Neural-network predictions for possibly hypothetical materials (not first-principles results)

We ran ML-r²SCAN on monoclinic ScHfPdPt [C2/m, No. 12] and found that its ε2^inter(5 eV) is 12.7.

When Ba2LaMgMn2In4 [P-3] is calculated with ML-r²SCAN, the ε2^inter(5 eV) is 4.91.

We ran ML-r²SCAN on tetragonal Sr2Pt3GaGe4 [P-4m2, No. 115] and found that its ε2^inter(5 eV) is 7.08.

When Mn2Zn13Sn4 [Pm] is calculated with ML-r²SCAN, the ε2^inter(5 eV) is 4.30.

We ran ML-r²SCAN on hexagonal Nb2PtAuAl2 [P-6m2, No. 187] and found that its ε2^inter(5 eV) is 10.1.

When Ni6SiS2 [I-4m2] is calculated with ML-r²SCAN, the ε2^inter(5 eV) is 5.70.

When CsSc4Co7Ge9 [I41/a] is calculated with ML-r²SCAN, the ε2^inter(5 eV) is 10.2.

When orthorhombic Mg6Pd5Au [Cmmm, No. 65] is calculated with ML-r²SCAN, the ε2^inter(5 eV) is 3.90.

We ran ML-r²SCAN on monoclinic Li9Y2Cu2Au17 [C2/m, No. 12] and found that its ε2^inter(5 eV) is 5.08.

When YVFe [P6/mmm] is calculated with ML-r²SCAN, the ε2^inter(5 eV) is 6.80.

We ran ML-r²SCAN on tetragonal La2SiPd [P4/mmm, No. 123] and found that its ε2^inter(5 eV) is 8.22.

We ran ML-r²SCAN on Y5Ni4Zn [P4/mmm] and found that its ε2^inter(5 eV) is 8.19.

We ran ML-r2SCAN+rVV10 on trigonal La2GaBi4Te11 [P-3m1, No. 164] and found that its ε2^inter(5 eV) is 6.52.

We ran ML-r²SCAN on triclinic Mg7CdHg7Sb [P-1, No. 2] and found that its ε2^inter(5 eV) is 1.84.

We ran ML-r²SCAN on monoclinic Y6Si2AsTe3 [C2/m, No. 12] and found that its ε2^inter(5 eV) is 9.7.

When tetragonal Zr2VSi3TcW3 [P4/mmm, No. 123] is calculated with ML-r²SCAN, the ε2^inter(5 eV) is 11.9.

When monoclinic Ba2Ir2Ga [C2/c, No. 15] is calculated with ML-r²SCAN, the ε2^inter(5 eV) is 6.09.

When orthorhombic Th3VN4 [Cmmm, No. 65] is calculated with ML-r²SCAN, the ε2^inter(5 eV) is 6.44.

We ran ML-r²SCAN on monoclinic VPdAs4 [P2/m, No. 10] and found that its ε2^inter(5 eV) is 10.6.

We ran ML-r²SCAN on hexagonal Ni2Ba3Zn3 [P-62m, No. 189] and found that its ε2^inter(5 eV) is 2.96.

We ran ML-r²SCAN on tetragonal Al6Zn2Si9Ge3 [P42/mnm, No. 136] and found that its ε2^inter(5 eV) is 8.6.

When hexagonal YPt2Ni3 [P6/mmm, No. 191] is calculated with ML-r²SCAN, the ε2^inter(5 eV) is 6.36.

When trigonal Sc2BiTe [P-31m, No. 162] is calculated with ML-r²SCAN, the ε2^inter(5 eV) is 8.08.

We ran ML-r²SCAN on orthorhombic ZrScNi2 [Cmcm, No. 63] and found that its ε2^inter(5 eV) is 8.6.

When tetragonal La2Co3AuSn4 [P-4m2, No. 115] is calculated with ML-r²SCAN, the ε2^inter(5 eV) is 9.1.

We ran ML-r²SCAN on orthorhombic Cu6Ge [Immm, No. 71] and found that its ε2^inter(5 eV) is 6.87.

When tetragonal YCuGa2Al [I-4m2, No. 119] is calculated with ML-r²SCAN, the ε2^inter(5 eV) is 9.4.

We ran ML-r2SCAN+rVV10 on rhombohedral Y8GeAs3Te3 [R-3m, No. 166] and found that its ε2^inter(5 eV) is 8.9.

When tetragonal Sr2MgZn4Al3 [P-4m2, No. 115] is calculated with ML-r²SCAN, the ε2^inter(5 eV) is 4.03.

When trigonal ScZrTi [P-3m1, No. 164] is calculated with ML-r²SCAN, the ε2^inter(5 eV) is 6.14.

We ran ML-r²SCAN on C2Mg3 [Immm] and found that its ε2^inter(5 eV) is 6.43.

When Mg6Au5P [Immm] is calculated with ML-r²SCAN, the ε2^inter(5 eV) is 3.55.